Estimated by a model fitted to DFT

At the ML-r2SCAN+rVV10 level, a film of nickel antimonide (10-10) [P6_3/mmc] on indium germanate (010) [C2/m] (remark: this method failed a lab check: work of separation) shows a work of separation W_sep of 0.84 J/m^2.
According to ML-r2SCAN+rVV10, a film of CuAu3(100) [Pm-3m] on sodium(100) [Im-3m] has a work of separation W_sep of 1.54 J/m^2.
At the ML-r2SCAN+rVV10 level, a film of titanium(0001) [P6_3/mmc] on Ti4O5(100) [I4/m] shows a work of separation W_sep of 3.61 J/m^2.
According to ML-r2SCAN+rVV10, a film of SrCuAs(10-10) [P6_3/mmc] on zinc aluminum telluride (100) [I-4] has a work of separation W_sep of 0.6 J/m^2.
At the ML-r2SCAN+rVV10 level, a film of thorium monophosphide (100) [Fm-3m] on ruthenium(0001) [P6_3/mmc] shows a work of separation W_sep of 3.11 J/m^2.
According to ML-r2SCAN+rVV10, a film of indium bismuthide (001) [P4/nmm] on trichromium silicide (100) [Pm-3n] has a work of separation W_sep of 1.93 J/m^2.
According to ML-r2SCAN+rVV10, a film of Y2BiO2(101) [I4/mmm] on BaMg2Bi2(10-11) [P-3m1] (remark: this method failed a lab check: work of separation) has a work of separation W_sep of 0.76 J/m^2.
According to ML-r2SCAN+rVV10, a film of TiAlN2(110) [P4/mmm] [rock salt (100)] on potassium aurate (010) [Pmmm] (remark: this method failed a lab check: work of separation) has a work of separation W_sep of 0.24 J/m^2.
At the ML-r2SCAN+rVV10 level, a film of iridium(111) [Fm-3m] on NdCd(110) [Pm-3m] shows a work of separation W_sep of 3.89 J/m^2.
At the ML-r2SCAN+rVV10 level, Fm-3m SnF3(110) on P-43m Cu3TaTe4(110) shows a work of separation W_sep of 0.47 J/m^2.
According to ML-r2SCAN+rVV10, a film of strontium(10-11) [P6_3/mmc] on niobium gallium carbide (0001) [P6_3/mmc] has a work of separation W_sep of 1.96 J/m^2.
At the ML-r2SCAN+rVV10 level, a film of tantalum hemicarbide (0001) [P-3m1] on tantalum diantimonide (001) [C2/m] shows a work of separation W_sep of 4.33 J/m^2.
At the ML-r2SCAN+rVV10 level, a film of CaTi2O4(021) [Cmcm] on TaRu(111) [P4/mmm] shows a work of separation W_sep of 3.82 J/m^2.
According to ML-r2SCAN+rVV10, a film of MnPd(001) [P4/mmm] on disilicon dinitride oxide (110) [Cmc2_1] (remark: this method failed a lab check: work of separation) has a work of separation W_sep of 2.08 J/m^2.
At the ML-r2SCAN+rVV10 level, a film of PdCoO2(01-15) [R-3m] on LaRh2(111) [Fd-3m] shows a work of separation W_sep of 3 J/m^2.
According to ML-r2SCAN+rVV10, P42/mnm RuO2(101) on Fm-3m CaS(100) (remark: this method failed a lab check: work of separation) has a work of separation W_sep of 0.67 J/m^2.
At the ML-r2SCAN+rVV10 level, a film of zinc hexafluorostannate (01-12) [R-3] on rhodium(III) oxide (100) [Pbcn] shows a work of separation W_sep of 0.92 J/m^2.
According to ML-r2SCAN+rVV10, a film of molybdenum disulfide (0001) [P6_3/mmc] on KHoS2(0001) [R-3m] has a work of separation W_sep of 0.25 J/m^2.
At the ML-r2SCAN+rVV10 level, a film of V8N(100) [P4_2/mnm] on vanadium(100) [Im-3m] shows a work of separation W_sep of 4.86 J/m^2.
According to ML-r2SCAN+rVV10, a film of Pd3B(001) [Pnma] on thallium chloride (110) [Pm-3m] (remark: this method failed a lab check: work of separation) has a work of separation W_sep of 0.99 J/m^2.
At the ML-r2SCAN+rVV10 level, a film of Gd2BiO2(101) [I4/mmm] on lead titanate (100) [P4mm] (remark: this method failed a lab check: work of separation) shows a work of separation W_sep of 2.07 J/m^2.
At the ML-r2SCAN+rVV10 level, I4/mmm K2HgO2(001) on Fm-3m LiF(100) shows a work of separation W_sep of 0.26 J/m^2.
According to ML-r2SCAN+rVV10, a film of Ti5Si4(100) [P4_12_12] on KYS2(0001) [R-3m] (remark: this method failed a lab check: work of separation) has a work of separation W_sep of 0.41 J/m^2.
According to ML-r2SCAN+rVV10, a film of Hf3Si2(100) [P4/mbm] on copper indium sulfide (101) [I-42d] (remark: this method failed a lab check: work of separation) has a work of separation W_sep of 2.68 J/m^2.